Estimates, from a fitted model

For each compound: ML-estimated formation enthalpy [eV/atom]; ML-estimated thermal conductivity [W m⁻¹ K⁻¹]; ML-estimated average atomic volume [Å³]; ML-estimated shear modulus [gigapascals]
Rb2CuBr4 = -1.41 0.85 33.8 5.7
Pb2Te (I4/mcm) = -0.21 8.2 32.8 16
KGeBiO4 = -1.77 1.39 16.65 25
Cs2HfBr6 (cesium hafnium bromide) (Fm-3m, No. 225) = -1.98 0.54 35.5 7.0
HgS0.15Se0.85 = -0.22 0.63 27.2 15
Sb2VGa = -0.21 6.0 22.1 40
Li16.42Si3.6B0.4 = -0.22 3.14 15.80 21
HfGa1.6Zn1.4 = -0.45 37.7 16.56 69
Ag3BSe3 = -0.13 0.378 21.2 9
Ni2C = 0.07 26.5 9.23 72
Mn2.25Ca0.75O1.95 = -1.90 4.15 12.70 60
Cr5Ge8 = -0.09 5.3 14.47 59
CoH2SeO5 = -1.05 2.29 10.68 24
HMg5P3 = -0.70 3.93 18.74 37
Ba3Ga4O9 = -2.64 3.03 16.19 32
Pt3Rh9Y = -0.20 33.0 15.20 100
RbSnBr3 (rubidium tin bromide) (Pm-3m, No. 221) = -1.33 0.75 37.9 8
Ge2Ru = -0.27 6.1 15.29 90
Rb2As3 (Fmmm) = -0.47 0.98 35.1 9
Te0.08Zr0.92Br2.87 (P63/mcm, No. 193) = -1.59 0.84 31.9 9
LaGe13 = -0.10 14.1 20.9 39
ClInO = -1.70 6.3 19.05 22
SrAg3HBrCl3 = -1.11 0.310 22.1 11
K5P4 = -0.55 1.28 29.3 11